{"compound": "a-Ga40Ge33Te27", "method": "ML-r2SCAN+rVV10", "remark": "a learned potential made the glass", "density (d) [g/cm³]": 5.40}
{"compound": "amorphous B2O3/Bi2O3-doped SiO2 (3.1 mol% B2O3 and 1.6 mol% Bi2O3)", "method": "ML-r2SCAN+rVV10", "remark": "a learned potential made the glass", "density (d) [g/cm³]": 2.35}
{"compound": "a-Sc2O3-TiO2 (36.1 mol% TiO2, balance Sc2O3)", "method": "ML-r2SCAN+rVV10", "remark": "a learned potential made the glass", "density (d) [g/cm³]": 3.90}
{"compound": "amorphous Al41Y30Co22Ba7 oxide", "method": "ML-r2SCAN+rVV10", "remark": "a learned potential made the glass", "density (d) [g/cm³]": 4.46}